Crystal & Functional & Volumetric mass density [g/cm³] \\
\hline
a-Ge-S-Si-Se (29 at.% S, 25 at.% Si and 11 at.% Se, balance Ge) & an ML model of a learned potential & 3.2 \\
a-S-Te-Sb-Ga-Ge (22 at.% Te, 19 at.% Sb, 16 at.% Ga and 16 at.% Ge, balance S) & an ML model of a learned potential & 4.8 \\
a-Se-Ge-Te-Si-Ga (24 at.% Ge, 19 at.% Te, 10 at.% Si and 5 at.% Ga, balance Se) & an ML model of a learned potential & 4.4 \\
a-Se-Te-Si-As (35 at.% Te, 10 at.% Si and 7 at.% As, balance Se) & an ML model of a learned potential & 4.5 \\
amorphous Si47Mg33Sr20 oxide & an ML model of a learned potential & 3.1 \\
a-Si29.5La5.2Ti2.2O47.4N15.8 & an ML model of a learned potential & 3.2 \\
a-Si25.2Al11.4Sc2.8O38.2N22.4 & an ML model of a learned potential & 2.8 \\
a-Te-Ge-As-Si (27 at.% Ge, 18 at.% As and 15 at.% Si, balance Te) & an ML model of a learned potential & 4.8 \\